At the ML-DFT-r2SCAN level, amorphous Sr0.44Ta0.24Si0.23Ti0.09O1.68 (remark: a learned potential made the glass) shows a predicted bandgap energy with band tails included of 3.74 eV.

At the ML-DFT-r2SCAN level, amorphous As61Ta33Mg6 oxide (remark: a learned potential made the glass) shows a predicted bandgap energy with band tails included of 3.47 eV.

At the ML-DFT-HSE06 level, amorphous AlSiOxNy (Al:Si = 57:43, O:N = 76:24) (remark: a learned potential made the glass) shows a predicted bandgap energy with band tails included of 4.47 eV.

At the ML-r²SCAN+D3 level, amorphous Ge0.12As0.37Se0.22S0.29 (remark: a learned potential made the glass) shows a predicted electronic gap not counting tail states of 1.83 eV.

At the ML-DFT-HSE06 level, amorphous Ge20S14Te54Se12 (remark: a learned potential made the glass) shows a predicted electronic gap not counting tail states of 1.56 eV.

According to ML-r²SCAN+D3, amorphous Ga0.11As0.63Te0.26 (remark: a learned potential made the glass) has a predicted electronic gap not counting tail states of 1.17 eV.

According to ML-DFT-HSE06, amorphous Si0.7Y0.3O1.85 (remark: a learned potential made the glass) has a predicted bandgap energy with band tails included of 5.84 eV.

According to ML-DFT-HSE06, amorphous Ge0.25Si0.15Sb0.21Se0.39 (remark: a learned potential made the glass) has a predicted electronic gap not counting tail states of 1.64 eV.

According to ML-DFT-r2SCAN, amorphous Si0.79Ta0.21O2.105 (remark: a learned potential made the glass) has a predicted bandgap energy with band tails included of 4.32 eV.

According to ML-DFT-HSE06, amorphous Mg0.1Ge0.34Se0.3S0.26 (remark: a learned potential made the glass) has a predicted electronic gap not counting tail states of 2.44 eV.

At the ML-r²SCAN+D3 level, amorphous Ge0.21Si0.25As0.06Sb0.04Se0.44 (remark: a learned potential made the glass) shows a predicted electronic gap not counting tail states of 1.58 eV.

According to ML-DFT-HSE06, amorphous Si–Se (10 at.% Si and 90 at.% Se) (remark: a learned potential made the glass) has a predicted electronic gap not counting tail states of 2.36 eV.